Learned estimates of DFT results for materials that may not exist (not simulated directly).

IrP2O5 (P321, No. 150) by ML-r²SCAN+U and HSE06 -> static k value 6.09
Ga16Se3 (I4/mmm, No. 139) by ML-optB88-vdW -> formation enthalpy -0.05 eV atom⁻¹
non-crystalline S-Sb-Te (23 at.% Sb and 17 at.% Te, balance S) by ML-HSE06 (remark: a learned potential made the glass) -> estimated energy gap excluding band tails 1.58 eV
non-crystalline Te-Sb-Si (17 at.% Sb and 17 at.% Si, balance Te) by an ML model of a learned potential -> mass density 5.08 g cm⁻³
Hg3Tc2Al4CaBr10 (P3m1, No. 156) by ML-r²SCAN+rVV10 -> effective mass of electrons 1.49 m0
Sc2Cu2O5 (Pna21) by ML-r²SCAN+U -> B0 156 GPa
CuPdSrSbAs (P4/nmm, No. 129) by ML-r²SCAN, quasi-harmonic to first order -> αV/3 at 300 K (r2SCAN) 16.6 ×10⁻⁶ K⁻¹
NaTlS2O8 (C2/m, No. 12) by ML-r2SCAN -> effective mass of electrons 1.05 m0